Learned estimates of DFT results for materials that may not exist.

[ML-DFT-r2SCAN] trigonal TlTi2ZrS6 in P-31m, (0001) surface plane: specific surface energy = 0.1 J/m²
[ML-DFT-r2SCAN] monoclinic Ni3PdPt in C2/m: plasma frequency ωp = 5.2 eV
[ML-RPBE] Tm2AlTe in Cmcm, (021) surface: RPBE-calculated oxygen adsorption energy ΔE_O* = -2.4 eV
[ML-DFT-r2SCAN] monoclinic AgB2Te3AuS in C2/c: rigidity modulus = 21 GPa
[ML-DFT-r2SCAN] orthorhombic Ga3Bi2 in Pnma: ρ(300 K) = 61 μΩ-cm
[ML-DFT-r2SCAN] LaYGa2 in Amm2, (140) surface: specific surface energy = 1.0 J/m²
[ML-DFT-r2SCAN] orthorhombic Zn2SiTe4 in Pnma, (010) surface plane: specific surface energy = 0.3 J/m²
[ML-DFT-r2SCAN] Rh3PtSiGe3 in Pm: rigidity modulus = 77 GPa
[ML-RPBE] PtPdSi2 in P21, (100) surface: RPBE adsorption energy of CO = -0.4 eV
[ML-r2SCAN+rVV10] niobium carbide (100)/monolayer WSi2N4: work of adhesion W_adh for rigid separation = 0.4 J/m²
[ML-r2SCAN on a learned potential's paths] hexagonal Sc2InN in P6_3/mmc, N vacancy hopping, path: the easiest: migration barrier = 3.1 eV
[an ML model of an optimally tuned hybrid with spin-orbit coupling] monoclinic SiTeO5 in C2: estimated E_gap = 5.5 eV
[ML-DFT-PBEsol] Ta4Se9 in P312: rigidity modulus = 21 GPa
[ML-DFT-r2SCAN] tetragonal Pd5CoSb2 in I4/mcm, (100) surface plane: electron work function = 4.6 eV
[an ML model of a dielectric-dependent hybrid with spin–orbit coupling] interface of Ba0.5Ca0.5SnO3 with Ba0.5Ca0.5Zr0.25Hf0.75O3 grown on BiInO3(001) (remark: this method failed a lab check): Ec(Ba0.5Ca0.5Zr0.25Hf0.75O3) - Ec(Ba0.5Ca0.5SnO3) = 2.3 eV
[ML-r2SCAN+rVV10] amorphous Si0.556C0.2N0.244:H (10 at.% H, density 2.093 g/cm³) (remark: a learned potential made the glass): ΔEf = -0.2 eV/atom